the cubic TaC(100)/tetragonal VP(001) interface was studied in ML-r²SCAN+rVV10, where its contact potential equals -0.59 eV.